Estimated by a model fitted to DFT

Task: estimate the ML-estimated HSE06 result for the first-neighbour pair formed by substitutional S on the O site and one B atom in place of a host Hf atom in monoclinic HfO2 (remark: shallow levels aren't counted).
Answer: transition level above valence band (+7/+5) 0.68 eV

Q: What does ML-estimated HSE06 give for the Ti-on-Al substitution adjacent to interstitial Li in sapphire (Al2O3) (remark: shallow levels aren't counted)?
A: The location of ε(+1/0) above the valence band edge is 5.41 eV.

Q: What does surrogate HSE06 give for the nearest-neighbour pair of Y substituting for Zr and the O_Zr substitutional defect in HfZrO4 [Pc] (an ordered alloy) (remark: shallow levels aren't counted)?
A: The +1/0 level, VBM-referenced is 1.37 eV.

Q: What does ML-estimated HSE06 give for interstitial C paired with substitutional In on the Ga site at nearest-neighbour distance in wurtzite GaN (remark: shallow levels aren't counted)?
A: The +2/+1 charge-state transition energy above the VBM is 1.2 eV.